Approximate values from a learned model for possibly hypothetical materials (not calculations):

[ML-r²SCAN with HSE06 band edges] calcium aluminum hafnium oxide Ca₂Al₂Hf₂O₉ (Pbcn, No. 60), Mn substituting for Al, growth conditions most conducive to defect formation (remark: further charges may be stable): defect formation energy ΔH_D,q (q = +2, E_F = E_V) = -3.19 eV
[ML-r²SCAN with HSE06 band edges] magnesium zirconium oxide MgZrO₃ (Pnma, No. 62), Ga substituting for O, growth conditions most conducive to defect formation (remark: further charges may be stable): defect formation energy ΔH_D,q (q = +2, E_F = E_V) = -2.86 eV
[ML-r²SCAN with HSE06 band edges] silver gallium sulfide AgGaS₂ (I-42d, No. 122), native Ga interstitial, growth conditions most conducive to defect formation (remark: further charges may be stable): defect formation energy ΔH_D,q (q = +2, E_F = E_V) = 0.71 eV
[ML-r²SCAN+rVV10 with HSE06 band edges] GaBSb₂ (I-42d, No. 122), Sb-on-Ga antisite, growth conditions most conducive to defect formation (remark: further charges may be stable): defect formation energy ΔH_D,q (q = +2, E_F = E_V) = 1.19 eV
[ML-r²SCAN with HSE06 band edges] lanthanum palladium oxide La₂Pd₂O₅ (P4₂/m, No. 84), N substituting for O, growth conditions most conducive to defect formation (remark: further charges may be stable): defect formation energy ΔH_D,q (q = +2, E_F = E_V) = 2.22 eV
[ML-r²SCAN+rVV10 with HSE06 band edges] barium calcium phosphide Ba₂CaP₂ (Ibam, No. 72), Ca-on-Ba antisite, growth conditions most conducive to defect formation (remark: further charges may be stable): defect formation energy ΔH_D,q (q = +2, E_F = E_V) = 0.93 eV
[ML-r²SCAN with HSE06 band edges] calcium hafnium titanium nitride Ca₃HfTi₂N₆ (C2/m, No. 12), Gd substituting for Hf, growth conditions most conducive to defect formation (remark: further charges may be stable): defect formation energy ΔH_D,q (q = +2, E_F = E_V) = 1.59 eV
[ML-r²SCAN with HSE06 band edges] Ba4SiSnGe2As4P4 (P21/c), P vacancy, in the growth that favours it most (remark: further charges may be stable): defect formation energy ΔH_D,q (q = +2, E_F = E_V) = 0.70 eV
[ML-r²SCAN with HSE06 band edges] AgSbS₂ (C2/c, No. 15), N substituting for S, growth conditions most conducive to defect formation (remark: further charges may be stable): defect formation energy ΔH_D,q (q = +2, E_F = E_V) = 2.97 eV
[ML-r²SCAN+rVV10 with HSE06 band edges] AgAlSeS (Cc), Co on Al's site, in the growth that favours it most (remark: further charges may be stable): defect formation energy ΔH_D,q (q = +2, E_F = E_V) = 1.02 eV
[ML-r²SCAN+rVV10 with HSE06 band edges] Bi2OSe2 (P4/nmm), interstitial Se, in the growth that favours it most (remark: further charges may be stable): defect formation energy ΔH_D,q (q = +2, E_F = E_V) = 1.35 eV
[ML-r²SCAN+rVV10 with HSE06 band edges] Bi2Se2S (R3m), N on S's site, in the growth that favours it most (remark: further charges may be stable): defect formation energy ΔH_D,q (q = +2, E_F = E_V) = 2.87 eV
[ML-r²SCAN with HSE06 band edges] MgZnTe2 (P-4m2), Te on Zn's site, in the growth that favours it most (remark: further charges may be stable): defect formation energy ΔH_D,q (q = +2, E_F = E_V) = 0.76 eV
[ML-r²SCAN with HSE06 band edges] AgAlSeO (Cc, No. 9), O-on-Al antisite, growth conditions most conducive to defect formation (remark: further charges may be stable): defect formation energy ΔH_D,q (q = +2, E_F = E_V) = 4.15 eV
[ML-r²SCAN with HSE06 band edges] ordered CdTe₀.₁₂₅Se₀.₈₇₅ (C2, No. 5), Se-on-Cd antisite, growth conditions most conducive to defect formation (remark: further charges may be stable): defect formation energy ΔH_D,q (q = +2, E_F = E_V) = 1.33 eV
[ML-r²SCAN with HSE06 band edges] TlLa(SO₄)₂ (R-3m, No. 166), Mg substituting for La, growth conditions most conducive to defect formation (remark: further charges may be stable): defect formation energy ΔH_D,q (q = +2, E_F = E_V) = 1.50 eV